Surrogate-model predictions

Q: What does estimated HSE06 give for a vacancy of O next to interstitial Li in monoclinic HfO2 [P21/c] (remark: shallow levels aren't counted)?
A: The transition level below conduction band (+1/0) is 0.93 eV.